Machine-learning estimates, not calculations

The nearest-neighbour configuration of Cl occupying one O site and an interstitial F atom in β-Ga2O3 was studied in surrogate HSE06, where its fixed-charge binding energy for Cl_O(+1) + F_i(0) → Cl_O–F_i(+1) equals 0.27 eV. Within surrogate HSE06, an extra, interstitial Be atom paired with a Cr_i interstitial in monoclinic HfO2 is found to have a binding energy of the neutral pair of 0.74 eV. The Zn-on-Si substitution as a nearest neighbour of the Ti_Si substitutional defect in 4H-SiC was studied in estimated HSE06, where its complex binding energy for total charge -2 equals 0.18 eV. Within ML-estimated HSE06, the Na_i-Si_i pair in α-quartz SiO2 is found to have a fixed-charge binding energy (q = +3) of -1.74 eV. Within estimated HSE06, the Be_Si-Pt_Si pair in diamond cubic Si is found to have a neutral complex dissociation energy of 2.36 eV. The Na_Ce-N_i complex in fluorite CeO2 was studied in surrogate HSE06, where its defect-pair binding energy for Na_Ce(-1) + N_i(+3) → Na_Ce–N_i(+2) equals 2.75 eV. A complex of germanium at a gallium site and a nitrogen atom at an interstitial site in zinc-blende GaAs was studied in ML-estimated HSE06, where its binding energy at E_F = the valence band's top equals -0.12 eV. Within ML-HSE06, the 1NN complex of Al on the Si sublattice with a single Sr atom replacing Si in β-Si3N4 (space group P63/m) is found to have a complex binding energy, Al_Si(-1) + Sr_Si(-2) → Al_Si–Sr_Si(-3) of -1.17 eV. Sb on Al's site next to interstitial K in alpha-Al2O3 was studied in ML-HSE06, where its complex binding energy, Sb_Al(+2) + K_i(+1) → Sb_Al–K_i(+3) equals -0.71 eV. The Ti_Zr-W_Zr complex in monoclinic ZrO2 was studied in estimated HSE06, where its neutral complex dissociation energy equals 0.16 eV. Ge on Ga's site next to interstitial Mn in wurtzite GaN (space group P63mc) was studied in ML-estimated HSE06, where its complex binding energy, Ge_Ga(+1) + Mn_i(+2) → Ge_Ga–Mn_i(+3) equals -1.07 eV. P on Zr's site next to interstitial O in Hf0.5Zr0.5O2 in hafnia's polar orthorhombic form, with Hf and Zr in alternate (001) planes was studied in estimated HSE06, where its neutral binding energy equals 2.67 eV. Te substituting for Ge next to substitutional Si on the Ge site in germanium was studied in ML-estimated HSE06, where its binding energy for all-neutral constituents equals -0.08 eV. Substitutional Se on the O sublattice paired with a N_i interstitial in quartz-type GeO2 was studied in ML-predicted HSE06, where its binding energy of the complex formed via Se_O(0) + N_i(+1) → Se_O–N_i(+1) equals 0.69 eV. The H_i-N_i pair in wurtzite BeO was studied in surrogate HSE06, where its association energy for H_i(+1) + N_i(+1) → H_i–N_i(+2) equals -0.21 eV. Within estimated HSE06, the F_N-Ga_B pair in cubic BN is found to have a binding energy of the neutral pair of 1.71 eV.